| compound | theory | remark | static dielectric constant |
|---|---|---|---|
| amorphous S88Sn6Al6 oxide | ML-r2SCAN | a learned potential made the glass | 6.14 |
| amorphous 43.9SiO2·34.1TiO2·16.5Al2O3·5.5P2O5 | ML-r2SCAN | a learned potential made the glass | 7.5 |
| amorphous Sn47In39Si14 oxide | ML-r2SCAN | a learned potential made the glass | 13.7 |
| a-As20Sb19Se61 | ML-r2SCAN | a learned potential made the glass | 17.7 |